Ti<sub>8</sub>Mn<sub>11</sub>Nb<sub>6</sub>Co<sub>10</sub>Ni<sub>3</sub> [R-3m, No. 166] was studied in ML-r2SCAN, where its modulus of elasticity equals 230 GPa.
Within ML-r²SCAN+rVV10, TcCu<sub>2</sub> [Pnnm, No. 58] is found to have a heat of formation with spin-orbit effects included of 0.12 eV/atom.
Within ML-r²SCAN with spin–orbit coupling, Sr<sub>3</sub>Pd<sub>3</sub>PbF<sub>20</sub> [P2<sub>1</sub>, No. 4] is found to have a valence-band spin splitting Δ<sub>v</sub> of 2.40 meV.
Within ML-r²SCAN+rVV10, YbSc2ZrS6 [C2/m] is found to have an interband imaginary permittivity ε″ at 0.75 eV of 2.61.
Within ML-HSE06 with spin–orbit coupling, the Ga<sub>0.5</sub>Al<sub>0.5</sub>P/AlP heterojunction, coherently strained to (001)-oriented GaAs<sub>0.0625</sub>P<sub>0.9375</sub> is found to have a predicted band gap of AlP of 2.23 eV.
Within ML-r2SCAN, LaSc<sub>3</sub>GePd<sub>5</sub> [Pmm2, No. 25] is found to have an imaginary relative permittivity (2nk) at 633 nm of 14.4.
Within ML-r²SCAN+U, NiSeO<sub>3</sub> (nickel selenite) [Pnma, No. 62] is found to have a d ln μ/d ln V of the magnetic moment μ of 0.07.
Within ML-r²SCAN+rVV10, PrHg(110) (Pm-3m) on RuAs<sub>2</sub>(010) (Pnnm) is found to have a shortest interatomic distance across the interface of 2.77 angstrom.
Within ML-GW (G₀W₀@r²SCAN), Ag2VO2(SbO4) [P-1] is found to have a predicted minimum direct band gap of 3.05 eV.
Ga<sub>5</sub>TiO<sub>4</sub> [P2<sub>1</sub>/c, No. 14] was studied in ML-r²SCAN+U, where its reflectivity at the dip equals 47.6 %.
Within ML-r2SCAN, CdZnS<sub>2</sub> [P-3, No. 147] is found to have an E<sub>g</sub> (r2SCAN, no SOC) of 1.94 eV.
Within ML-r²SCAN with spin–orbit coupling, B3Sb2AsO4F10 [P-3] is found to have a valence-band spin-splitting coefficient α of 0.0000 eV Å.